Output of a DFT surrogate for known or invented materials (not first-principles results).

Q: What does an ML model of a dielectric-dependent hybrid+SOC give for Ba0.5Pb0.5Ti0.5Ge0.5O3/LaScO3 on BaSnO3(001) (remark: this method failed a lab check)?
A: The hole barrier from the first layer into the second is 0.59 eV.